Machine-learning estimates, not calculations

At the ML-estimated r²SCAN+rVV10 level, a cubic HfB12(111)/3C-Ag(111) junction shows a W_sep of 2.4 J m⁻². According to ML-estimated r²SCAN+rVV10, a tetragonal Zr9S2(001)/rhombohedral BaNiF6(10-10) junction (remark: this method failed a lab check: work of separation) has a W_sep of 5.9 J m⁻². According to ML-estimated r²SCAN+rVV10, a tetragonal Pt2Si(101)/inverse perovskite Ti3AlN(110) junction has a W_sep of 4.5 J m⁻². At the ML-estimated r²SCAN+rVV10 level, an orthorhombic CuTe(001)/face-centered cubic Au(100) junction shows a W_sep of 0.9 J m⁻². At the ML-estimated r²SCAN+rVV10 level, a hexagonal BN(0001)/rhombohedral KErTe2(0001) junction shows a W_sep of 0.2 J m⁻². At the ML-estimated r²SCAN+rVV10 level, Pt3Sn(111) on TaN-ended TaN(10−11) (tungsten carbide structure) (remark: this method has passed no lab check, and failed one on pairs that react) shows a W_sep of 2.8 J m⁻². According to ML-estimated r²SCAN+rVV10, a cubic NdSe(100)/tetragonal Ca4Sb2O(001) junction (remark: this method failed a lab check: work of separation) has a W_sep of 0.6 J m⁻². At the ML-estimated r²SCAN+rVV10 level, a body-centered cubic V(100)/cubic LaZn(110) junction shows a W_sep of 2.6 J m⁻². According to ML-estimated r²SCAN+rVV10, Ag(111) on LaPO4(010) (monazite structure) (remark: this method failed a lab check: a work of adhesion's change between two substrates) has a W_sep of 0.5 J m⁻². According to ML-estimated r²SCAN+rVV10, a monoclinic Ni3Sn4(100)/TiAl3-type NbGa3(112) junction has a W_sep of 2.8 J m⁻². At the ML-estimated r²SCAN+rVV10 level, a tetragonal TiAl3(101)/Fe2P-type Pd2Si(10-10) junction shows a W_sep of 3.6 J m⁻². According to ML-estimated r²SCAN+rVV10, P-421c Pd4Se(100) on Fdd2 Ag2O3(010) (remark: this method failed a lab check: work of separation) has a W_sep of 3.2 J m⁻². According to ML-estimated r²SCAN+rVV10, a hexagonal Ho(10-10)/orthorhombic Zr2Se(100) junction has a W_sep of 2.2 J m⁻². At the ML-estimated r²SCAN+rVV10 level, a tetragonal MnGa(001)/4H-CdBr2(0001) [4H polytype] junction (remark: this method failed a lab check: work of separation) shows a W_sep of 0.5 J m⁻². According to ML-estimated r²SCAN+rVV10, a trigonal SrMg2N2(0001)/orthorhombic InS(101) junction has a W_sep of 1.2 J m⁻². According to ML-estimated r²SCAN+rVV10, Fm-3m Al(110) on I-42m V3S(110) has a W_sep of 2.4 J m⁻².